Approximate values from a learned model for possibly hypothetical materials (not first-principles results).

At the ML-r2SCAN meta-GGA level, ZrO2 covered by largely disordered RuY (remark: a learned potential made the glass; this method failed a lab check) shows a WF_eff of 3.49 eV.